Calculated results with some random noise added

We ran approximate HSE06 on the C_O-S_O complex in monoclinic HfO2 (remark: a level of C_O–S_O may be missing) and found that its transition level above valence band (+1/0) is 3.25 eV.